Output of a DFT surrogate for real and hypothetical materials (not first-principles results)

- InAlAs2(110) covered by TiIr: ML-r2SCAN interface energy 0.74 J/m²
- Si(111) covered by W5Si3, with Ga segregation: ML-r2SCAN interface energy 1.30 J/m²
- InAs(110) covered by Au5Sn: ML-r2SCAN interface energy 0.29 J/m²
- CdS(0001) covered by RhSi: ML-r2SCAN interface energy 1.40 J/m²
- GaSb(110) covered by NbN: ML-r2SCAN interface energy 0.67 J/m²
- GaP(100) covered by HfAl3: ML-r2SCAN interface energy 0.88 J/m²
- 6H-SiC(0001) covered by Pt2Ge: ML-r2SCAN interface energy 0.56 J/m²
- 4H-SiC(000-1) covered by FeGe: ML-r2SCAN interface energy 2.22 J/m²
- AlGaAs2(110) covered by PdBi2: ML-r2SCAN interface energy 0.76 J/m²
- InAs(100) covered by Ni3Si: ML-r2SCAN interface energy 1.25 J/m²
- InAlAs2(001) covered by Rh2P: ML-r2SCAN interface energy 0.97 J/m²
- AlGaAs2(110) covered by RuB2: ML-r2SCAN interface energy 1.37 J/m²
- 6H-SiC(0001) covered by YB12: ML-r2SCAN interface energy 1.53 J/m²
- ZnSe(110) covered by Zr2Pd: ML-r2SCAN interface energy -0.11 J/m²
- Si(110) covered by Yb3Ge5: ML-r2SCAN interface energy 0.60 J/m²
- In2AsP(001) covered by YIr: ML-r2SCAN interface energy -0.48 J/m²
- Ta2Si on Ga2AsSb(001): ML-r2SCAN interface energy 1.29 J/m²
- Yb3Si5 on diamond(111): ML-r2SCAN interface energy 3.39 J/m²
- Ga2AsSb(001) covered by PtSb: ML-r2SCAN interface energy 0.46 J/m²
- 6H-SiC(0001) covered by IrSn2: ML-r2SCAN interface energy 1.54 J/m²
- CdSe(000-1) covered by CaPb3: ML-r2SCAN interface energy -0.97 J/m²
- AlSb(110) covered by Pt2Si: ML-r2SCAN interface energy 0.14 J/m²
- CdSe(0001) covered by TaIr: ML-r2SCAN interface energy 1.05 J/m²
- InAlAs2(110) covered by PtTe: ML-r2SCAN interface energy 0.45 J/m²
- N-terminated diamond(100) covered by NbGe2: ML-r2SCAN interface energy 3.45 J/m²
- Ga2AsP(001) covered by Nb: ML-r2SCAN interface energy -0.09 J/m²
- RhSi on GaN(000-1): ML-r2SCAN interface energy 1.53 J/m²
- Si(100) covered by Mg2La: ML-r2SCAN interface energy -0.19 J/m²
- Si(110) covered by ZrW2, with Pt segregation: ML-r2SCAN interface energy -0.35 J/m²
- Si(111) covered by LaTe, with Se segregation: ML-r2SCAN interface energy 0.05 J/m²
- Ge(100) covered by VPd3: ML-r2SCAN interface energy -0.10 J/m²
- NbN on SiGe(110): ML-r2SCAN interface energy 0.73 J/m²